Surrogate-model predictions

| Crystal | Symmetry | Case | Method | Remark | Result |
|---|---|---|---|---|---|
| beta-Si3N4 | P63/m | nearest-neighbor pair of a S atom occupying a N site and C in place of one N atom | ML-estimated HSE06 | - | charge-conserving binding energy for C_N(0) + S_N(+1) → C_N–S_N(+1) 0.12 eV |
| rutile TiO2 | P42/mnm | strontium atom occupying a titanium site beside an Al_Ti substitution | ML-estimated HSE06 | shallow levels aren't counted | depth of the -1/-3 level below the CBM 2.42 eV |
| 4H-SiC | - | first-neighbour pair formed by a single S atom replacing Si and the F interstitial | ML-estimated HSE06 | - | charge-neutral pair binding energy 3.39 eV |
| wurtzite BeO | - | Sc_Be-Co_i complex | surrogate HSE06 | - | pair binding energy at total charge -4 1.29 eV |
| monoclinic Ga2O3 | - | La substituting for Ga next to a F atom at an interstitial site | ML-estimated HSE06 | shallow levels aren't counted | ε(0/-1) − E_V 1.33 eV |
| monoclinic HfO2 | P21/c | fluorine replacing an oxygen atom next to tellurium in place of one oxygen atom | surrogate HSE06 | - | binding energy, neutral complex from neutral partners 0.76 eV |
| h-BN | P63/mmc | Ba_B-O_N pair | ML-HSE06 | shallow levels aren't counted | distance of the +2/+1 level below the conduction band 5.43 eV |
| C | - | Sb in interstitial configuration in the +3 charge state, diamond-cubic | ML-predicted r2SCAN | - | kinetic barrier to long-range diffusion 5.54 eV |